Estimates for ideal, clean interfaces

Compound  Method  Work of separation [J/m²]
Fm-3m PtIn2(110) on Fm-3m InTe(100)  ML-predicted r²SCAN+rVV10  0.98